ML-r2SCAN+U predicts that the (001) surface of Sm3NbO7 [P21/c] (remark: 4f levels left out) has an ionisation energy of 5.83 eV.
ML-r2SCAN meta-GGA gives the (113) surface of Ba4CaCrSi8V4O28 [Fmm2] an ionisation energy of 3.77 eV.
ML-r2SCAN meta-GGA gives a (100)-oriented monoclinic Cs5SiPAs2 surface [P2_1/m, No. 11] an ionisation energy of 1.58 eV.
ML-r2SCAN meta-GGA gives the (100) face of orthorhombic MgBe2O3 (magnesium beryllium oxide) [Imm2, No. 44] an ionisation energy of 6.18 eV.
ML-r2SCAN meta-GGA predicts that a (102)-oriented tetragonal tin(IV) oxide surface [I-42d, No. 122] has an ionisation energy of 7.79 eV.
ML-r2SCAN+rVV10 predicts that the (001) surface of TlCuUTe3 [Cmcm] has an ionisation energy of 4.62 eV.
ML-r2SCAN meta-GGA predicts that a (010)-oriented triclinic strontium pyrotantalate surface [P-1, No. 2] has an ionisation energy of 6.74 eV.
ML-r2SCAN meta-GGA gives the (001) face of orthorhombic WMo2S6 (tungsten molybdenum sulfide) [Cmcm, No. 63] an ionisation energy of 5.67 eV.
ML-r2SCAN+rVV10 predicts that a (100)-oriented monoclinic Be2GeSiAs4 surface [C2, No. 5] has an ionisation energy of 5.22 eV.
ML-r2SCAN+rVV10 predicts that the (001) face of orthorhombic Ba2FeO3 (barium iron oxide) [Immm, No. 71] has an ionisation energy of 1.78 eV.
ML-r2SCAN meta-GGA predicts that a (0001)-oriented rhombohedral GaCr3MnTiS9 surface [R-3, No. 148] has an ionisation energy of 5.29 eV.
ML-r2SCAN+rVV10 gives the (211) surface of FeIn2Se4 [I-42m] an ionisation energy of 5.23 eV.
ML-r2SCAN meta-GGA predicts that the (001) face of orthorhombic BiAlO3 (bismuth aluminum oxide) [P2_12_12_1, No. 19] has an ionisation energy of 5.90 eV.
ML-r2SCAN meta-GGA predicts that the (210) face of cubic NaCu3TiSe4 (sodium copper titanium selenide) [P-43m, No. 215] has an ionisation energy of 4.40 eV.
ML-r2SCAN+rVV10 gives the (100) face of tetragonal Li2GaAlSe4 (lithium gallium aluminum selenide) [I-4, No. 82] an ionisation energy of 6.07 eV.
ML-r2SCAN+rVV10 gives the (101) surface of BaSr2AlAs3 [Cmce] an ionisation energy of 3.27 eV.
ML-r2SCAN+rVV10 predicts that the (100) face of monoclinic BaCuPaS4 (barium copper protactinium sulfide) [P2_1/m, No. 11] has an ionisation energy of 4.72 eV.
ML-r2SCAN+rVV10 predicts that a (100)-oriented monoclinic palladium diacetate surface [P2_1/m, No. 11] has an ionisation energy of 4.82 eV.
ML-r2SCAN+U predicts that the (01-13) face of trigonal CuNi6O7 (copper nickel oxide) [P-3m1, No. 164] has an ionisation energy of 4.64 eV.
ML-r2SCAN meta-GGA predicts that the (111) surface of WS2 [Pnma] has an ionisation energy of 5.35 eV.
ML-r2SCAN+U gives the (110) surface of AgCoF5 [C2/c] an ionisation energy of 8.96 eV.
ML-r2SCAN meta-GGA predicts that a (100)-oriented monoclinic Sc3PO3 surface [C2/m, No. 12] has an ionisation energy of 3.74 eV.
ML-r2SCAN meta-GGA gives a (310)-oriented orthorhombic Sn3ZnMg2Sr6S15 surface [Cmc2_1, No. 36] an ionisation energy of 5.17 eV.
ML-r2SCAN meta-GGA gives a (101)-oriented monoclinic SnCuCeLi3Se7 surface [P2, No. 3] an ionisation energy of 5.48 eV.
ML-r2SCAN meta-GGA predicts that a (110)-oriented monoclinic Ga2MgGeP4 surface [Pc, No. 7] has an ionisation energy of 5.47 eV.
ML-r2SCAN meta-GGA predicts that a (20-21)-oriented hexagonal HgMgOSe surface [P6_3mc, No. 186] has an ionisation energy of 5.63 eV.
ML-r2SCAN+rVV10 gives a (101)-oriented monoclinic LuYRbCsSe4 surface [P2_1, No. 4] an ionisation energy of 4.30 eV.
ML-r2SCAN meta-GGA predicts that the (10-10) surface of Na3Cu7O5 [P-62c] has an ionisation energy of 3.68 eV.
ML-r2SCAN+rVV10 gives a (100)-oriented orthorhombic Na2SiSeS2 surface [Imm2, No. 44] an ionisation energy of 5.36 eV.
ML-r2SCAN+rVV10 predicts that the (001) surface of Lu5P2O10Cl [C2/m] has an ionisation energy of 5.62 eV.
ML-r2SCAN+rVV10 gives a (100)-oriented triclinic C32H32N2 surface [P-1, No. 2] an ionisation energy of 4.74 eV.
ML-r2SCAN+rVV10 gives the (001) surface of MgAl6SiAs8 [P-421m] an ionisation energy of 5.04 eV.